A fitted model's guesses for known or invented materials.

## Mn3Cr [P4/mmm], (211) surface plane
ML-DFT (r2SCAN) results
γ_surf: 1.94 J m-2

## Ba21Sc4V7BC21 [P4/mmm]
ML-DFT (r2SCAN) results
formation enthalpy: -0.23 eV per atom

## Cu2ZnSnTe3S [Cm], Te vacancy, in the growth that favours it most
ML-r2SCAN+rVV10 with HSE06 band edges results
remark: further charges may be stable
formation energy with the Fermi level at midgap: 1.46 eV

## Tl3Sb [P4_2/n], (100) surface plane
ML-DFT (PBEsol) results
work function: 3.74 eV